Estimates for ideal, clean interfaces

When K2PtCl6(100) on top of HgI2(001) is calculated with ML-predicted r2SCAN+rVV10, the work of separation is 0.13 J m⁻². We ran ML-predicted r2SCAN+rVV10 on NiSi2(111) on top of K2Te(111) (remark: this method failed a lab check: work of separation) and found that its work of separation is 0.38 J m⁻².